Estimated by a model fitted to DFT

[surrogate r2SCAN] θ-aluminium oxide [C2/m], Sb–vacancy pair moving on the Al sublattice, triply negative: migration barrier = 2.84 eV
[ML-predicted r2SCAN] BAs [F-43m], Br migration by the interstitial mechanism, zinc-blende, charge +1: migration barrier = 1.77 eV
[estimated HSE06] ZrSiO4 [I41/amd], S migration by the vacancy mechanism, zircon-type, on O's site, paired with a vacancy of O, charge 0: migration barrier = 4.18 eV
[estimated r2SCAN] α-quartz silicon dioxide [P3_221], Cr hopping between interstitial positions, singly positive: migration barrier = 0.35 eV
[estimated r2SCAN] monoclinic zirconium oxide [P2_1/c], Re–vacancy pair moving on the Zr sublattice, singly negative: migration barrier = 3.28 eV
[surrogate r2SCAN] zinc(II) selenide, Ni hopping between interstitial positions, doubly positive: migration barrier = 0.51 eV
[ML-estimated HSE06] SiC [F-43m], Zn migration by the interstitial mechanism, 3C, charge 0: migration barrier = 1.65 eV
[ML-estimated HSE06] C [Fd-3m], S migration by the interstitial mechanism, diamond-cubic, charge +2: migration barrier = 2.82 eV
[estimated r2SCAN] rocksalt tantalum monocarbide [Fm-3m], Au–vacancy pair moving on the C sublattice: migration barrier = 5.54 eV
[ML-r2SCAN] TiO2 [P42/mnm], Fe migration by the vacancy mechanism, rutile, on Ti's site, paired with a vacancy of Ti, charge 0: migration barrier = 1.91 eV
[surrogate r2SCAN] ordered zincblende InGaAs2 [P-4m2], Co hopping between interstitial positions, doubly positive: migration barrier = 0.43 eV
[ML-estimated r2SCAN] β-gallia [C2/m], Te hopping between interstitial positions, net charge +4: migration barrier = 1.42 eV